compound & functional & remark & V$_t$ shift [V] \\
\hline
amorphous SiO2/HfO2 with an oxide layer of 50% Mo and 50% Ca & ML-r²SCAN & a learned potential made the glass; this method failed a lab check; the HfO2 is largely crystalline & -0.52 \\
stack with a mixed oxide of lutetium (75%) and tungsten (25%) between amorphous SiO$_2$ and amorphous HfO$_2$ & ML-r²SCAN & a learned potential made the glass; this method failed a lab check; the HfO2 is largely crystalline & -0.12 \\
stack with a mixed oxide of rubidium (75%) and phosphorus (25%) between amorphous SiO$_2$ and amorphous HfO$_2$ & ML-r²SCAN & a learned potential made the glass; this method failed a lab check; the HfO2 is largely crystalline & -1.68 \\
amorphous SiO2/HfO2 with an oxide layer of 75% P and 25% Sc & ML-r²SCAN & a learned potential made the glass; this method failed a lab check; the HfO2 is largely crystalline & -0.39 \\